Surrogate-model predictions

Fe(i) [+1] in LaAlO3 in R-3c (rhombohedral) was studied in estimated r2SCAN, where its migration barrier equals 1.85 eV.
Cd_Sn with a neighbouring V_Sn [-6] in SnO2 in P42/mnm (rutile) was studied in ML-HSE06, where its kinetic barrier to long-range diffusion equals 2.09 eV.
Within ML-predicted HSE06, a nearest-neighbor pair of a Fe interstitial and a missing Si atom in silicon is found to have an association energy for v_Si(-1) + Fe_i(0) → v_Si–Fe_i(-1) of 2.02 eV.
The nearest-neighbour pair of the Be_Al substitutional defect and a single Na atom replacing Al in B3 AlAs was studied in ML-HSE06 (remark: shallow levels aren't counted), where its transition level below conduction band (0/-1) equals 1.92 eV.
The Ti_Al-H_i complex in wurtzite AlN in P63mc was studied in ML-predicted HSE06, where its binding energy of the 0 complex equals 1.43 eV.
Br substituting Co and migrating via a Co vacancy in Co in P63/mmc (hcp) was studied in ML-estimated r2SCAN, where its long-range migration barrier equals 0.91 eV.
Within surrogate HSE06, the 1NN complex of Y occupying one La site with a single C atom replacing La in hexagonal La2O3 is found to have a complex binding energy for total charge +1 of 0.38 eV.
Ti occupying one Mg site adjacent to a single Cu atom replacing Mg in rock-salt MgO was studied in ML-predicted HSE06, where its complex binding energy for total charge +2 equals 0.22 eV.
Within surrogate HSE06, a Zr vacancy beside a La_Zr substitution in monoclinic ZrO2 in P21/c is found to have a binding energy with the Fermi level at mid-gap of -0.16 eV.
Mo replacing an In atom paired with interstitial Cu in zinc-blende InP was studied in surrogate HSE06 (remark: shallow levels aren't counted), where its E(+3/+2) − E_VBM equals 0.06 eV.
Within ML-estimated HSE06, the Ag_Ga-Cu_i pair in beta-Ga2O3 (remark: shallow levels aren't counted) is found to have a thermodynamic charge transition level (+3/+2) from the valence band of 0.14 eV.
Mg on the Si sublattice immediately neighbouring the Be_i defect in α-quartz SiO2 was studied in estimated HSE06 (remark: shallow levels aren't counted), where its ε(+1/0) − E_V equals 2.72 eV.